* a-SiO2–Al2O3–SrO (75.8 mol% SiO2, 9.9 mol% Al2O3, 14.3 mol% SrO): an ML model of a learned potential mass density 2.59 g/cm3
* amorphous Si33As24Se28S15: an ML model of a learned potential mass density 3.08 g/cm3
* a-Te52Se48: an ML model of a learned potential mass density 5.13 g/cm3
* a-SiO2–SrO–TiO2 (44 mol% SiO2, 38 mol% SrO, 18 mol% TiO2): an ML model of a learned potential mass density 3.51 g/cm3
* amorphous S91Gd9 oxide: an ML model of a learned potential mass density 3.07 g/cm3
* a-Al2O3–SiO2–Sc2O3 (43.8 mol% Al2O3, 43.8 mol% SiO2, 12.5 mol% Sc2O3): an ML model of a learned potential mass density 2.83 g/cm3
* amorphous Si42Al42Sr16 oxynitride with 15% N: an ML model of a learned potential mass density 3.00 g/cm3
* amorphous Al32Y32La24Si12 oxide: an ML model of a learned potential mass density 4.58 g/cm3
* a-Te69Ge14Se12As5: an ML model of a learned potential mass density 5.26 g/cm3
* amorphous Ti60As27Mg13 oxide: an ML model of a learned potential mass density 4.04 g/cm3
* amorphous Ge55Sb15Te19S11: an ML model of a learned potential mass density 5.04 g/cm3
* amorphous Au55Si45 oxynitride with 39% N: an ML model of a learned potential mass density 4.59 g/cm3
* a-Si0.42Y0.36Al0.22O1.16N0.37: an ML model of a learned potential mass density 3.76 g/cm3
* amorphous Si77Sr15Y8 oxide: an ML model of a learned potential mass density 2.79 g/cm3
* amorphous Ti36Sc33Si31 oxynitride with 29% N: an ML model of a learned potential mass density 3.68 g/cm3
* amorphous Ti76Mg14Si10 oxide: an ML model of a learned potential mass density 4.01 g/cm3